Calculated results with some random noise added

HfZrO4 (space group Pc), Si-on-Hf substitution paired with N substituting for O at nearest-neighbour distance, an ordered alloy by approximate HSE06 -> charge-conserving binding energy for N_O(+2) + Si_Hf(0) → N_O–Si_Hf(+2) 1.96 eV
diamond cubic Si (space group Fd-3m), Al_Si-Li_i pair by approximate HSE06 -> binding energy with pair and constituents neutral 1.03 eV
polar orthorhombic HfO2 (space group Pca21), H_i defect directly beside the O interstitial by approximate HSE06 -> binding energy (positive if they attract) (H_i(-1) + O_i(-2) → H_i–O_i(-3)) 0.69 eV
4H-SiC, Sc at a site normally held by Si immediately neighbouring substitutional Sc on the Si site by approximate HSE06 -> neutral complex dissociation energy -0.01 eV
rutile GeO2, As_Ge substitutional defect in the first coordination shell of the Ge vacancy by approximate HSE06 (remark: As_Ge–v_Ge(+1) can rearrange into a lower defect; the host may rearrange around As_Ge–v_Ge(+1); As_Ge–v_Ge can rearrange into a lower defect; v_Ge(0) can rearrange into a lower defect; the host may rearrange around v_Ge(0); v_Ge can rearrange into a lower defect) -> energy released by the reaction As_Ge(+1) + v_Ge(0) → As_Ge–v_Ge(+1) 0.31 eV
monoclinic ZrO2, first-neighbour pair formed by interstitial F and a single C atom replacing O by approximate HSE06 (remark: C_O–F_i can rearrange into a lower defect; F_i can rearrange into a lower defect) -> binding energy for C_O(-2) + F_i(-1) → C_O–F_i(-3) -0.17 eV
bixbyite In2O3 (space group Ia-3), nearest-neighbor pair of a Zr_In substitution and N in place of one O atom by approximate HSE06 -> energy lowering upon pairing, N_O(+1) + Zr_In(+1) → N_O–Zr_In(+2) 0.35 eV
InGaZnO4 (space group P2/m), In monovacancy and Zn substituting for Ga side by side, an ordered alloy by approximate HSE06 (remark: Zn_Ga–v_In(-4) can rearrange into a lower defect; Zn_Ga–v_In(-4) may not be converged; Zn_Ga–v_In can rearrange into a lower defect) -> binding energy at E_F = the conduction band's bottom -0.95 eV
α-quartz SiO2, complex of substitutional C on the O site and Sn occupying one Si site at nearest-neighbour separation by approximate HSE06 (remark: C_O–Sn_Si(-2) has rearranged away from the named sites) -> pair binding energy at total charge -2 1.07 eV
monoclinic Ga2O3, one N atom in place of a host O atom paired with a vacancy on the O sublattice at nearest-neighbour distance by approximate HSE06 -> binding energy (positive if they attract) (N_O(+1) + v_O(+2) → N_O–v_O(+3)) -0.85 eV
zinc-blende GaP (space group F-43m), tellurium atom occupying a phosphorus site next to a H_i interstitial by approximate HSE06 (remark: Te_P–H_i(+2) is lower with its parts further apart) -> pair binding energy at total charge +2 -0.57 eV
wurtzite GaN (space group P63mc), 1NN complex of Mg occupying one Ga site with Sc occupying one Ga site by approximate HSE06 -> binding energy (Fermi level at the conduction band's bottom) 0.27 eV